Estimated by a model fitted to DFT

With ML-predicted HSE06, we obtain for Sc on interstitial sites carrying total charge +3 in SiC (4H) a migration barrier of 2.62 eV.
With estimated r2SCAN, we obtain for manganese migration by the interstitial mechanism in GeO2 (P3121) (α-quartz, charge +1) an activation energy for migration of 0.31 eV.
With ML-estimated HSE06, we obtain for La on Zr's site next to interstitial Zr in monoclinic ZrO2 (P21/c) an energy released by the reaction La_Zr(-1) + Zr_i(+4) → La_Zr–Zr_i(+3) of 1.26 eV.
Calculations on the Ag_Al-O_Al pair in α-Al2O3 with ML-HSE06 (remark: shallow levels aren't counted) yield a transition level below conduction band (-1/-2) of 4.15 eV.
With ML-estimated HSE06, we obtain for a complex of a Si_In substitution and Ti replacing an In atom in cubic In2O3 a stabilization energy of the pair in Si_In(+1) + Ti_In(+1) → Si_In–Ti_In(+2) of -0.03 eV.
With ML-estimated HSE06, we obtain for Ta replacing a Ti atom beside Cd in place of one Sr atom in tetragonal SrTiO3 a binding energy (positive if they attract) (between neutral defects) of -0.04 eV.
With ML-estimated HSE06, we obtain for Al in place of one Ge atom next to a N interstitial in Ge-I an energy released by the reaction Al_Ge(-1) + N_i(0) → Al_Ge–N_i(-1) of 0.61 eV.
With ML-predicted HSE06, we obtain for Se on Te moving with a neighbouring V_Te, q = 0 in ZnTe (F-43m) (zinc-blende) a migration barrier of 2.12 eV.
Calculations on interstitial Cl next to interstitial Zn in wurtzite ZnO (P63mc) with estimated HSE06 (remark: shallow levels aren't counted) yield a transition level above valence band (+3/+1) of 2.2 eV.
With ML-estimated HSE06, we obtain for Sr replacing a La atom beside a F atom occupying an O site in hexagonal La2O3 a pair binding energy (F_O(+1) + Sr_La(-1) → F_O–Sr_La(0)) of 0.27 eV.
Calculations on carbon on the hafnium site paired with interstitial copper in m-HfO2 with estimated HSE06 yield a E_B (neutral) of 2.96 eV.
Calculations on one Ca atom in place of a host In atom directly beside Be substituting for In in crystalline InGaZnO4, with Ga and Zn ordered in rows with estimated HSE06 (remark: shallow levels aren't counted) yield a ε(+1/0) above the valence band maximum of 0.4 eV.
Calculations on substitutional Ta on the W site immediately neighbouring the Li interstitial in 2H-WSe2 (P63/mmc) with ML-HSE06 yield a neutral complex dissociation energy of 1.86 eV.
With ML-r2SCAN, we obtain for I on As moving with a neighbouring V_As [+1] in InGaAs2 (P-4m2) (ordered zinc-blende) a kinetic barrier to long-range diffusion of 2.63 eV.
Calculations on interstitial vanadium diffusion in wurtzite beryllia (#186) (net charge 0) with estimated DFT-HSE06 yield a migration barrier of 1.44 eV.
With ML-estimated HSE06, we obtain for a nearest-neighbor pair of titanium on the tin site and calcium in place of one tin atom in rutile SnO2 an energy released by the reaction Ca_Sn(0) + Ti_Sn(+1) → Ca_Sn–Ti_Sn(+1) of 1.1 eV.
Calculations on Cl occupying one O site next to the Na_i defect in anatase (TiO2) with surrogate HSE06 yield a binding energy in the neutral charge state of -0.12 eV.
Calculations on a nearest-neighbor pair of a Ni_i interstitial and yttrium on the cerium site in fluorite CeO2 with ML-estimated HSE06 (remark: shallow levels aren't counted) yield a ε(+1/0) above the valence band maximum of 2.26 eV.
With ML-predicted HSE06, we obtain for the nearest-neighbour configuration of Be substituting for Ga and Mn occupying one Ga site in cubic GaP a binding energy, neutral complex from neutral partners of 0.07 eV.
With ML-estimated HSE06, we obtain for interstitial Hf atoms in charge state +1 in YOF (R-3m) (rhombohedral) an energy barrier for diffusion (excluding formation) of 1.92 eV.
With surrogate HSE06, we obtain for the Al_Si-N_i complex in α-quartz SiO2 a reaction energy gain for Al_Si(0) + N_i(+1) → Al_Si–N_i(+1) of 2.28 eV.
With estimated HSE06, we obtain for Ga on the In site paired with interstitial H in zinc-blende InP (F-43m) (remark: shallow levels aren't counted) a transition level above valence band (+1/-1) of 1.33 eV.
With surrogate r2SCAN, we obtain for Sc atom at an interstitial site carrying total charge +3 in Si3N4 (β-phase) an activation energy for migration of 0.36 eV.
Calculations on the Nb_Ga-V_N pair in wurtzite GaN with ML-HSE06 yield a stabilization energy of the pair in Nb_Ga(+2) + v_N(+1) → Nb_Ga–v_N(+3) of -0.86 eV.
Calculations on Re on Zn's site next to interstitial O in zinc-blende ZnSe with estimated HSE06 (remark: shallow levels aren't counted) yield a thermodynamic +2/+1 level above the valence band of 0.36 eV.
Calculations on the first-neighbour pair formed by an extra Cl atom between lattice sites and a single Sn atom replacing Al in wurtzite AlN with ML-predicted HSE06 yield a stabilization energy of the pair in Sn_Al(+1) + Cl_i(-1) → Sn_Al–Cl_i(0) of 0.94 eV.
With estimated HSE06, we obtain for interstitial Fe diffusion in C (Fd-3m) (diamond-cubic, charge 0) a migration barrier of 1.23 eV.
With ML-HSE06, we obtain for Mo occupying one Ga site and Sn occupying one Ga site side by side in beta-Ga2O3 (C2/m) an association energy for Mo_Ga(+2) + Sn_Ga(+1) → Mo_Ga–Sn_Ga(+3) of -0.72 eV.
Calculations on diffusing Y interstitials [+3] in hafnon, HfSiO4 with surrogate r2SCAN yield a migration barrier of 1.17 eV.
Calculations on Zr on the B site paired with a B vacancy in charge state -2 in BAs (zinc-blende) with ML-estimated r2SCAN yield a kinetic barrier to long-range diffusion of 3.69 eV.
With ML-estimated HSE06, we obtain for Ti on the Ga sublattice paired with Lu substituting for Ga at nearest-neighbour distance in zinc-blende GaAs (F-43m) (remark: shallow levels aren't counted) a ε(+1/0) referenced to the valence band edge of 0.7 eV.
With ML-estimated HSE06, we obtain for Mg at a site normally held by Ca in the first coordination shell of Zr at a site normally held by Ca in fluorite CaF2 (remark: shallow levels aren't counted) a (+2/+1) level measured from the valence band maximum of 6.73 eV.